ML-r²SCAN+U predicts that RuZr3S8 (Pbcn) has a formation energy of -1.41 eV per atom.

ML-r²SCAN+rVV10 with HSE06 band edges gives F substituting for Te (F_Te) in LaKTe2 (R-3m) (remark: further charges may be stable) a (0/+) CTL above the VBM of 2.11 eV.

ML-HSE06 predicts that Ba2GeO3 (Immm) has an estimated E_gap of 1.88 eV.

ML-PBEsol with spin–orbit coupling gives CoTa2 (I4/mcm) a resistivity ρ at 300 K of 55 μΩ cm.

ML-r2SCAN predicts that Fe6ZrP4 (P-6m2) has a shear modulus G of 108 GPa.

ML-r2SCAN predicts that BaSrGdNbO6 (P42/n) has a high-frequency dielectric constant ε_∞ (r2SCAN) of 4.48.

ML-r²SCAN+rVV10 predicts that NpTh2Na2S6 (C2/m) has a CBM effective mass of 1.38 m_0.

ML-r2SCAN predicts that the neutral S vacancy (V_S) in CuRa4AsS3 (P4/nmm) (sulfur chemical potential at its upper limit) has a formation energy E_f of 4.86 eV.

ML-r²SCAN+rVV10 predicts that D88 Ti5Si3 (0001)/cubic SrS (100) (remark: this method failed a lab check) has a work of separation W_sep of 1.20 J m-2.

ML-r2SCAN predicts that the NaGeB6 (013) surface (Imma) has an E_surf of 2.08 J m-2.

ML-r²SCAN+rVV10 with HSE06 band edges gives the TiN (100)–1L-h-BN interface (remark: this method failed a lab check) a Φ_Bn of 1.30 eV.

ML-r²SCAN+rVV10 predicts that a-Bi16Ge55Se17S12 (at.%) (remark: a learned potential made the glass) has an E_form of -0.02 eV per atom.

ML-r²SCAN+rVV10 gives a-Ge9Sb30Se61 (at.%) (remark: a learned potential made the glass) an E_form of -0.19 eV per atom.

ML-r²SCAN+rVV10 gives K2SrNpO4 (P2/m) a CBM effective mass of 4.2 m_0.

ML-r2SCAN predicts that the Zn2CoZr (012) surface (Pmmn) has an E_surf of 1.69 J m-2.

ML-r²SCAN with HSE06 band edges gives MgPd on SiGe(001) (remark: this method failed a lab check) a Φ_Bn of 0.65 eV.

ML-HSE06 predicts that WSeO4 (C2) (remark: without LO-TO splitting) has an ω_max(Γ) of 987 cm^-1.

ML-HSE06 gives Ag substituting for B (Ag_B) in In3BO6 (Pnma) (remark: further charges may be stable) a (0/+) CTL above the VBM of 0.73 eV.

ML-r²SCAN with HSE06 band edges gives β-Ga2O3 (001) covered by Y2In (remark: this method failed a lab check) a Φ_Bn of -0.07 eV.

ML-r2SCAN gives amorphous Al51Si36Y13 oxide (remark: a learned potential made the glass) an E_form of -3.13 eV per atom.

ML-r²SCAN, quasi-harmonic to first order predicts that HfCa2O4 (Pbam) has a mean linear thermal expansion coefficient at 300 K from r2SCAN of 10.0 ppm/°C.

ML-r2SCAN gives amorphous Zn76Co14Si10 (remark: a learned potential made the glass) a ρ of 7.06 g/cm³.

ML-HSE06 with spin–orbit coupling predicts that GaAs0.3125Sb0.6875/InAs, strained to GaSb (001) (remark: this method failed a lab check) has a hole barrier from the first layer into the second layer of 0.51 eV.

ML-r2SCAN gives PdRuMo2 (I4/mmm) a shear modulus G of 133 GPa.